Surrogate-model predictions for real and hypothetical materials (not first-principles results).

With ML-HSE06, we obtain for CMgNa21O37Zr12 (Pm) a ΔEf of -2.6 eV atom⁻¹.
Calculations on a stack with a mixed oxide of aluminum (50%) and tellurium (50%) between amorphous SiO2 and amorphous HfO2 with ML-r2SCAN (remark: a learned potential made the glass; this method failed a lab check; the HfO2 is largely crystalline) yield a threshold voltage shift of -0.37 V.
With ML-r2SCAN, we obtain for the (111) surface plane of lithium praseodymium nitride Li3PrN2 (Ia-3) (remark: 4f levels left out) a VBM depth below vacuum of 2.4 eV.
Calculations on magnesium zirconate (MgZrO3) (R-3) with ML-r²SCAN+rVV10 yield a bulk elastic modulus of 162 GPa.
Calculations on the rubidium copper palladium fluoride Rb2CuPdF6 (I4/mmm) with ML-HSE06 yield a predicted bandgap of 3.2 eV.
Calculations on F_S in Ga2In2S8SiVZn2 (I-42m) with ML-r²SCAN with HSE06 band edges (remark: further charges may be stable) yield a (-1/0) thermodynamic transition level above the valence band edge of 1.1 eV.
With ML-r2SCAN, we obtain for IKO6Sn (P312) a bulk elastic modulus of 53 GPa.
With ML-r²SCAN+U, with HSE06's ε∞, we obtain for orthorhombic rubidium ferrite a static relative permittivity of 10.
Calculations on Ga3Ge2Nb3Rh (R3m) with ML-r2SCAN yield a ħω_p of 2.7 eV.
Calculations on intermetallic ZnBiFe4 (F-43m) with ML-r2SCAN yield a predicted bandgap of 0.0 eV.
With ML-r²SCAN+rVV10, we obtain for AgCl4F2NaOs (P-1) a hole mass of 3.2 mₑ.
Calculations on Cs8La8S9Te3 (R-3m) with ML-r2SCAN yield a predicted bandgap of 0.0 eV.
With ML-r²SCAN+rVV10 with HSE06 band edges, we obtain for Fm-3m CoSi2(110) on I-42d CaGeN2(110) (remark: this method failed a lab check) a φBn of 2.1 eV.
With ML-r²SCAN+rVV10 with HSE06 band edges, we obtain for F-43m TiPtGe(100) on P63mc CdBr2(0001) [4H polytype] a ΔEv (TiPtGe relative to CdBr2) of 3.3 eV.
Calculations on intermetallic Ca4RhBi3 (P4/mmm) with ML-r2SCAN yield a predicted bandgap of 0.0 eV.
Calculations on intermetallic Zr2V3Ir (P63/mmc) with ML-r2SCAN yield a ΔEf of -0.4 eV atom⁻¹.
Calculations on intermetallic MgAuGa5 (P4/mmm) with ML-r2SCAN yield a ħω_p of 7.8 eV.
With ML-r2SCAN, we obtain for intermetallic CaSc9Zr2 (Cm) a bulk elastic modulus of 54 GPa.
Calculations on MgNa6P4S24Si2Ti3 (P1) with ML-HSE06 yield a predicted bandgap of 2.4 eV.
Calculations on Fm-3m PbS(111) on Pm-3m Ca3BiN(100) with ML-r²SCAN+rVV10 with HSE06 band edges yield a ΔEv (PbS relative to Ca3BiN) of -1.2 eV.
With ML-r²SCAN+rVV10, we obtain for MgB2Se4 (I-4) a ΔEf of -0.5 eV atom⁻¹.
Calculations on monoclinic InTaO4(110) deposited on hexagonal MoTe2(0001) with ML-r²SCAN+rVV10 with HSE06 band edges yield a ΔEv (InTaO4 relative to MoTe2) of -2.7 eV.
Calculations on the Re(0001)/single-layer MoS2 contact with ML-r²SCAN+rVV10 with HSE06 band edges (remark: this method failed a lab check) yield a φBn of 0.6 eV.
With ML-r2SCAN, we obtain for the (100) surface of YTa2Sn (Fm-3m) a workfunction of 3.2 eV.